A fitted model's guesses for possibly hypothetical materials

Calculations on non-crystalline GeHfON (23.5 at.% Ge, 16.3 at.% Hf, 21.1 at.% O and 39.1 at.% N) with ML-r2SCAN+rVV10 (remark: a learned potential made the glass) yield a modulus of elasticity in tension of 135 GPa. With ML-r2SCAN, we obtain for Ge3 S4 Y8 (C2/m) a ρ(300 K) of 49 micro-ohm cm. With ML-r2SCAN with HSE06's shift, we obtain for amorphous Sb45W5Se50 (remark: a learned potential made the glass; this method failed a lab check) an estimated Tauc band gap of 0.96 eV. Calculations on S3PdIn4 (Pmmm) with ML-r2SCAN yield an ω_p of 4.03 eV.